Estimated by a model fitted to DFT

Al2O3, interstitially diffusing Sb in charge state +1, θ-phase by estimated r2SCAN → migration barrier 0.48 eV
monoclinic HfO2, Lu at a site normally held by Hf as a nearest neighbour of Al at a site normally held by Hf by estimated HSE06 → energy released by the reaction Al_Hf(0) + Lu_Hf(0) → Al_Hf–Lu_Hf(0) 1.52 eV
C (space group Fd-3m), interstitial Cd diffusion, diamond-cubic, charge 0 by ML-estimated r2SCAN → kinetic barrier to long-range diffusion 4.04 eV
YOF (space group R-3m), Be interstitial [+2], rhombohedral by ML-r2SCAN → migration enthalpy 0.94 eV
β-Ga2O3 (space group C2/m), first-neighbour pair formed by an interstitial Cu atom and Ag substituting for Ga by estimated HSE06 → binding energy (positive if they attract) (Ag_Ga(-1) + Cu_i(+2) → Ag_Ga–Cu_i(+1)) 1.43 eV
4H-SiC, +1 state of Cl_Si with a neighbouring V_Si by surrogate HSE06 → migration enthalpy 5.9 eV
wurtzite AlN (space group P63mc), Sn-on-Al substitution with the C_Al substitutional defect as its nearest neighbour by surrogate HSE06 (remark: shallow levels aren't counted) → +1/0 level, VBM-referenced 3.38 eV
silicon, nearest-neighbor pair of a F_i interstitial and Ti on the Si site by ML-HSE06 (remark: shallow levels aren't counted) → transition level above valence band (+1/-1) 0.82 eV
rutile SnO2 (space group P42/mnm), Ge on Sn's site next to N on O's site by surrogate HSE06 → binding energy (positive if they attract) (Fermi level at the valence band's top) 0.67 eV
α-GaN, Y on Ga's site next to interstitial Co by surrogate HSE06 → binding energy of the pair in charge state +1 0.23 eV
zircon-type ZrSiO4, Se on O's site next to a vacancy of Zr by surrogate HSE06 → binding energy of the pair in charge state +1 5.41 eV
monoclinic ZrO2 (space group P21/c), Ga_Zr substitution paired with Te replacing an O atom by ML-predicted HSE06 (remark: shallow levels aren't counted) → position of the +5/+3 level above the VBM 0.81 eV
hafnon (HfSiO4), complex of the P_Si substitutional defect and Be substituting for Si at nearest-neighbour separation by estimated HSE06 (remark: shallow levels aren't counted) → transition level above valence band (-3/-5) 7.05 eV
Ge-I, As-on-Ge substitution next to the Li_i defect by ML-HSE06 (remark: shallow levels aren't counted) → transition level for +2/0 relative to the VBM 0.56 eV
wurtzite ZnO, +1 state of Ru on interstitial sites by ML-r2SCAN → long-range migration barrier 0.95 eV
HfZrO4 (space group Pc), C interstitial in the first coordination shell of Lu on the Zr sublattice, an ordered alloy by surrogate HSE06 → energy gain upon Lu_Zr(-1) + C_i(+4) → Lu_Zr–C_i(+3) 0.92 eV
zinc-blende CdTe, Sc at a site normally held by Cd next to an extra Cl atom between lattice sites by surrogate HSE06 (remark: shallow levels aren't counted) → transition level above valence band (+2/0) 0.27 eV